Within ML-r²SCAN, Ba10FeZn4W5O30 (C2/m) is found to have a hole eff. mass of 17 m_0.
Within ML-r2SCAN+rVV10, Ba3FeSe4Cl (Pnma) is found to have a hole eff. mass of 3.0 m_0.
Within ML-r2SCAN+rVV10 with HSE06 band edges, 1L WSSe (S side down) in contact with VN(100) (remark: this method failed a lab check) is found to have a φ_Bn of 0.2 eV.
Within ML-HSE06 + SOC, the SiGe (Ge content 96.875%)/In₀.₃₇₅Al₀.₅Ga₀.₁₂₅As heterojunction, coherently strained to (001)-oriented GaAs (remark: this method failed a lab check) is found to have a conduction-band offset (second layer minus the first layer) of 0.1 eV.